Machine-learning estimates, not calculations

hexagonal cadmium sulfide (10-10)/rhombohedral RbLuSe2(11-20) interface / surrogate r2SCAN+rVV10 / work of separation: 0.66 J/m²
I4/m Nb4N5(100) on P42/ncm AuI(001) / surrogate r2SCAN+rVV10 (remark: this method failed a lab check: work of separation) / work of separation: 0.94 J/m²
tetragonal Ti4O5(101)/MAX-phase Zr2InN(10-10) interface / surrogate r2SCAN+rVV10 / work of separation: 1.94 J/m²
body-centered cubic molybdenum(111)/hexagonal titanium diboride (0001) interface / surrogate r2SCAN+rVV10 / work of separation: 4.86 J/m²
tetragonal NbPd3(101)/cubic trimolybdenum silicide (110) interface / surrogate r2SCAN+rVV10 / work of separation: 5.41 J/m²
F-43m CuBr(110) on Pm-3m KMgF3(110) / surrogate r2SCAN+rVV10 / work of separation: 0.38 J/m²
tetragonal iron platinum (100)/MgCu2-type ZrW2(110) interface / surrogate r2SCAN+rVV10 / work of separation: 5.9 J/m²
hafnium oxide (001) (Pbca)/orthorhombic barium bromide (100) interface / surrogate r2SCAN+rVV10 / work of separation: 0.83 J/m²
body-centered cubic lithium(110)/cubic HfPdSn(100) interface / surrogate r2SCAN+rVV10 (remark: this method failed a lab check: work of separation) / work of separation: 1.84 J/m²
P4/mbm Hf3Si2(100) on I4/mcm Fe2B(001) / surrogate r2SCAN+rVV10 / work of separation: 4.26 J/m²
Pm-3n Mo3Ga(110) on Pm-3m CsPbBr3(110) / surrogate r2SCAN+rVV10 (remark: this method failed a lab check: work of separation) / work of separation: 1.43 J/m²
B1 lanthanum bismuthide (100)/hexagonal titanium(10-10) interface / surrogate r2SCAN+rVV10 / work of separation: 2.07 J/m²
Pm-3m ZrRu(110) on C2/m NbSb2(20-1) / surrogate r2SCAN+rVV10 / work of separation: 2.61 J/m²
I41/amd Sn(100) on P63mc CdSe(10-10) / surrogate r2SCAN+rVV10 (remark: this method failed a lab check: work of separation) / work of separation: 0.53 J/m²
Pm-3m LiTl(110) on R-3c Al2O3(01-12) / surrogate r2SCAN+rVV10 (remark: this method failed a lab check: work of separation) / work of separation: 1.25 J/m²
I41/amd YVO4(110) on P42/mmc PtS(110) / surrogate r2SCAN+rVV10 / work of separation: 0.67 J/m²
cubic BaNbO3(100)/AlB2-type ThNi2(10-11) interface / surrogate r2SCAN+rVV10 / work of separation: 2.05 J/m²
P-3m1 SrMg2N2(10-11) on P-3m1 Ge2As2Te5(0001) / surrogate r2SCAN+rVV10 / work of separation: 0.54 J/m²
Pb(001) on LaOBr(001) (matlockite structure) / surrogate r2SCAN+rVV10 (remark: this method failed a lab check: a work of adhesion's change between two substrates) / work of separation: 0.28 J/m²
tetragonal Zr3Te(101)/hexagonal chromium antimonide (10-10) interface / surrogate r2SCAN+rVV10 / work of separation: 2.24 J/m²
CsCl-type ErMg(111)/hexagonal boron nitride (0001) interface / surrogate r2SCAN+rVV10 (remark: this method failed a lab check: work of separation) / work of separation: 0.68 J/m²
P6/mmm LaGa2(0001) on Pnma LaGaO3(110) / surrogate r2SCAN+rVV10 (remark: this method failed a lab check: work of separation) / work of separation: 2.05 J/m²
cubic Laves phase NdMg2(111)/orthorhombic YGe3(001) interface / surrogate r2SCAN+rVV10 / work of separation: 2.16 J/m²
orthorhombic yttrium monosilicide (010)/body-centered cubic niobium(110) interface / surrogate r2SCAN+rVV10 / work of separation: 2.28 J/m²